In place of calculations or measurements, all entries below give a machine-learned model's estimate of what the named method would yield. Some random noise has been added.

For the solute segregation energy (energy with the dopant at its preferred interface site less that with it in the semiconductor) for the Fe_i defect sitting between the Ca5Ge3 film and the Ge(001) surface (remark: an idealized interface), the surrogate r2SCAN value is about -1.5 eV.
Q: What is the surrogate r2SCAN interfacial segregation energy for the TaGe2/Ge(110) interface with substitutional Mg (remark: an idealized interface)? A: -1.74 eV.
For the O interstitial located at the Ge(001)/amorphous Ho0.7Si0.3O1.41N0.16 boundary (remark: an idealized interface; a learned potential made the glass), the dopant segregation energy (positive if the dopant prefers the semiconductor interior to every interface site) expected from surrogate r2SCAN is -1.11 eV.
The surrogate r2SCAN result for the dopant segregation energy of an interstitial Cu atom at the amorphous Sc0.9Al0.1O1.5/Si(001) interface (remark: an idealized interface; a learned potential made the glass) is -0.2 eV.
For substitutional As on the Si site located at the Si(111)/WGe2 boundary (remark: an idealized interface), the surrogate r2SCAN interface segregation energy (lowest-energy interface site minus semiconductor bulk site) is -0.9 eV.
Next is Bi on a host lattice site in the interfacial region of PtGe/Si(001) (remark: an idealized interface), where surrogate r2SCAN puts the interfacial segregation energy at -0.8 eV.
Surrogate r2SCAN | the PtGa2/Ge(111) heterointerface hosting a single Sb atom replacing Ge (remark: an idealized interface) | segregation energy (final minus initial energy as the dopant leaves the semiconductor interior for the best interface site) | about -1.2 eV
Entry for one Cu atom in an interstitial position in the interfacial region of NbB/Si(111) (remark: an idealized interface): surrogate r2SCAN segregation energy (negative when the best interface site is more stable than a site inside the semiconductor) = -1.8 eV.
With surrogate r2SCAN, the interface segregation energy (referenced to the dopant inside the semiconductor, negative if the best interface site attracts it) for Pd at an interstitial site located at the Si(110)/YB12 (relaxed from COD 2310102) boundary (remark: an idealized interface) is -0.90 eV.
